Estimates, from a fitted model

For each compound: ML-estimated characteristic Debye temperature [kelvins]; ML-estimated formation enthalpy [eV/at.]; ML-estimated highest optical phonon frequency [cm⁻¹]
Li₀.₂₇Cu₀.₀₃TaS₂ | 260, -1.3, 455
Ne2HoGe2Ru2 | 285, -0.71, 511
ZnAsPt₅ | 253, -0.32, 228
hexagonal Zn₃Yb₅ (P6₃/mcm) | 159, -0.28, 151
Sb₂Ir₄Cl₇ | 155, -0.57, 375
BiNiCa | 218, -0.53, 218
CdLiSm₄ | 174, -0.15, 191
monoclinic Zn₂Li₃AsO₆ (C2/m) | 469, -2.0, 832
I₄Se | 103, 0.03, 220
HfSiNi | 437, -0.9, 396
PtZnCa₃O₆ | 438, -2.4, 653
MnBiBa | 165, -0.61, 190
Mn1.86Fe0.8B2Rh5 | 354, -0.41, 488
Li₁.₆₄La₀.₆In₁.₃₈Ag₀.₃₈ | 246, -0.41, 329
InCd₂CuS₄ | 241, -0.68, 324
Co₅SiB₂ | 526, -0.34, 626